# A fitted model's guesses (not calculations)

CsCuGd₂Te₄ [C2/m] by ML-DFT (r2SCAN) -> predicted minimum vertical band gap in the presence of SOC 0.76 eV
F₂HgO₆S₂ [P3̄] by ML-r2SCAN+rVV10 -> predicted minimum vertical band gap in the presence of SOC 3.88 eV
BeF₆Pt [R3̄] by ML-hybrid DFT (HSE06) -> predicted minimum vertical band gap in the presence of SOC 4.27 eV
K₃NiO₈ [I4̄2m] by ML-DFT (r2SCAN) -> predicted minimum vertical band gap in the presence of SOC 1.19 eV
BaMg₂Sb₂ [P3̄m1] by ML-hybrid DFT (HSE06) -> predicted minimum vertical band gap in the presence of SOC 1.80 eV
As₂O₁₅Se₂Si₂Sr₂ [P2₁/c] by ML-DFT (r2SCAN) -> predicted minimum vertical band gap in the presence of SOC 4.69 eV
Bi₂H₆Pt [C2/m] by ML-r2SCAN+rVV10 -> predicted minimum vertical band gap in the presence of SOC 0.98 eV
Br₅SbTl₂ [C2] by ML-r2SCAN+rVV10 -> predicted minimum vertical band gap in the presence of SOC 1.79 eV
Bi2OS2 [P21/c] by ML-GW (G₀W₀@r2SCAN) -> predicted minimum vertical band gap in the presence of SOC 1.78 eV
PSbSr₃ [Cmm2] by ML-r2SCAN+rVV10 -> predicted minimum vertical band gap in the presence of SOC 1.08 eV
Al₃CsO₂₀P₆ [Aea2] by ML-DFT (r2SCAN) -> predicted minimum vertical band gap in the presence of SOC 6.25 eV
InLi₂Te₄Y [P2/m] by ML-r2SCAN+rVV10 -> predicted minimum vertical band gap in the presence of SOC 0.44 eV
Sb4Se3SO2 [Imm2] by ML-hybrid DFT (HSE06) -> predicted minimum vertical band gap in the presence of SOC 0.90 eV
HgP [Pbca] by ML-r2SCAN+rVV10 -> predicted minimum vertical band gap in the presence of SOC 0.94 eV
AgLaSeTe [P2₁] by ML-r2SCAN+rVV10 -> predicted minimum vertical band gap in the presence of SOC 1.01 eV
BaO₆PtTe [P312] by ML-hybrid DFT (HSE06) -> predicted minimum vertical band gap in the presence of SOC 3.89 eV
C₆H₁₆MgO₈ [P2₁/c] by ML-r2SCAN+rVV10 -> predicted minimum vertical band gap in the presence of SOC 5.91 eV
AlSb [P42/mnm] by ML-hybrid DFT (HSE06) -> predicted minimum vertical band gap in the presence of SOC 1.49 eV
Cs2PbHf2O6 [R3] by ML-hybrid DFT (HSE06) -> predicted minimum vertical band gap in the presence of SOC 4.44 eV
H₁₄PbC₁₃N₄O₂ [P2₁/m] by ML-hybrid DFT (HSE06) -> predicted minimum vertical band gap in the presence of SOC 3.34 eV
Ca₃N₆Pu₂Th [C2/m] by ML-DFT (r2SCAN) -> predicted minimum vertical band gap in the presence of SOC 0.44 eV
K2PbMg2Se4 [C2/m] by ML-r2SCAN+rVV10 -> predicted minimum vertical band gap in the presence of SOC 2.15 eV
ClFO₄Te [C2/m] by ML-hybrid DFT (HSE06) -> predicted minimum vertical band gap in the presence of SOC 3.96 eV
Rb3PoS2 [P-62m] by ML-hybrid DFT (HSE06) -> predicted minimum vertical band gap in the presence of SOC 1.44 eV
AgZnLaSe3 [Cm] by ML-GW (G₀W₀@r2SCAN) -> predicted minimum vertical band gap in the presence of SOC 2.12 eV
Bi₂O₇Sn₂ [Imma] by ML-DFT (r2SCAN) -> predicted minimum vertical band gap in the presence of SOC 2.52 eV
Tl2BaSnS4 [I-42m] by ML-hybrid DFT (HSE06) -> predicted minimum vertical band gap in the presence of SOC 1.98 eV
Ag₃KSe₂ [Fd3̄m] by ML-hybrid DFT (HSE06) -> predicted minimum vertical band gap in the presence of SOC 1.49 eV
Fe₂Mn₂S₉ [P2₁/c] by ML-hybrid DFT (HSE06) -> predicted minimum vertical band gap in the presence of SOC 1.08 eV
O₃PtZn [R3c] by ML-GW (G₀W₀@r2SCAN) -> predicted minimum vertical band gap in the presence of SOC 2.23 eV
Al₂Ca₃F₁₂ [P2₁/c] by ML-DFT (r2SCAN) -> predicted minimum vertical band gap in the presence of SOC 7.91 eV
CsFr₃P₃S₈Se₄Ta [I4/m] by ML-hybrid DFT (HSE06) -> predicted minimum vertical band gap in the presence of SOC 2.63 eV